Within ML-r²SCAN, orthorhombic ScSrAsO in Pmc2₁, #26 is found to have a band center of the strongest IR absorption of 501 1/cm.